These calculated values have been blurred a little, so none is exact.

This section concerns MoY on top of a-SiO2 (remark: a learned potential made the glass; doubtful), whose Schottky barrier height for holes in approximate r2SCAN with HSE06 band edges is about 5.7 eV.
[approximate r2SCAN+rVV10 with HSE06 band edges] The valence-band edge of LaGaO3 above that of Dy2O3 for a film of orthorhombic LaGaO3(001) on bixbyite Dy2O3(110) (remark: 4f levels left out) is 0.00 eV.
Here the complex binding energy for neutral pair from neutral constituents (positive = bound) for Cu on Zn's site next to Sn on Zn's site in wurtzite ZnO (P63mc) is given by approximate HSE06 as 0.45 eV.
The single-vacancy formation energy for the Au–vacancy pair moving on the Al sublattice in fcc Al, according to approximate r²SCAN, is 0.37 eV.
At the approximate HSE06 with spin–orbit coupling level, the valence-band edge of In0.1875Ga0.8125As0.6875P0.3125 above that of AlAs for In0.1875Ga0.8125As0.6875P0.3125/AlAs on GaAs(001) is 0.51 eV.
This section concerns C in place of Ge or Si at the interface of Si0.5Ge0.5 on Ge(001) (1.55×10¹⁴ per cm²) (remark: the alloy is an ordered stand-in), whose interfacial segregation energy relative to bulk Si0.5Ge0.5 in approximate r²SCAN is about -0.04 eV.
The approximate HSE06 with spin–orbit coupling result for the E_seg (bulk → site) of the Ga-doped a-Ti0.50Si0.50/Si contact (sample 9, dopant on Si site 5 in the film, coordination 7 Ti + 1 Si) is about -0.89 eV.
Evaluating the (+1/−1) defect level above the top of the valence band for an Al substitutional on Zn next to a Te monovacancy in ZnTe (F-43m) (remark: the host may rearrange around Al_Zn–v_Te(-1); Al_Zn–v_Te can rearrange into a lower defect) with approximate HSE06 gives about 0.99 eV.
Modelling Zn on Cu's site next to a vacancy of Cu in Cu2O (Pn-3m) with approximate HSE06, one finds that the complex binding energy for Fermi level in the middle of the gap (positive = bound) is about 1.67 eV.
This section concerns a Nb substitutional on W next to a P substitutional on Se in 2H-WSe2 (P6_3/mmc), whose minimum energy found with respect to the nearest pair for charge -2 and defect–defect distance 4.81 Å in approximate r²SCAN is -0.17 eV.
If approximate r²SCAN is used for the Sn–vacancy pair moving on the Au sublattice in fcc Au, the resulting solute–vacancy pair binding energy (negative = repulsive) is about 0.24 eV.
For reference, the approximate HSE06 (0/−1) defect level above the top of the valence band for C on the Si site next to a Ga substitutional on Si in 4H-SiC is 0.24 eV.
The approximate r²SCAN number for the migration barrier along [0 1 0] of the F–vacancy pair moving on the N sublattice in orthorhombic Si2N2O (triply positive) (remark: r2SCAN's barrier changed by -0.31 eV from the smaller supercell to the larger, so it may not be converged in the cell's size; The guest and the vacancy have formal charges of one sign, so they may repel, and be kept together only by the definition; At the highest saddle the closed shell isn't the lowest electronic state) is about 3.8 eV.
[approximate r2SCAN+rVV10 with HSE06 band edges] The conduction-band edge of Sb2Te2Se above that of SiH for Sb2Te2Se on SiH is about -1.7 eV.
According to approximate r²SCAN, the interfacial segregation energy relative to bulk In0.25Ga0.75N for Ga- or In-site Sn at the In0.25Ga0.75N-on-GaN(0001) interface (areal density 2.85 × 10¹⁴ cm⁻²) equals about 0.1 eV.
